| compound | space group | case | method | surface energy [J/m²] |
|---|---|---|---|---|
| Zr2Pt7Au | C2/m | (110) surface | ML-DFT (r2SCAN) | 1.83 |
| Ag2F14MgZr2 | C2/m | (100) face | ML-DFT (r2SCAN) | 0.42 |
| Ga6O12SrZn2 | Pnma | (210) face | ML-DFT (r2SCAN) | 1.26 |
| CrO3Tm | Pnma | (101) face | ML-r²SCAN+rVV10 | 2.29 |
| FeOs2Ta | Fm-3m | (211) face | ML-DFT (r2SCAN) | 3.20 |
| Na4AlNH4 | Imm2 | (312) surface | ML-DFT (r2SCAN) | 0.38 |
| Ba5Mn2O8 | Immm | (001) face | ML-r²SCAN+U | 0.47 |
| NaScP2S6 | Fdd2 | (113) surface | ML-DFT (r2SCAN) | 0.27 |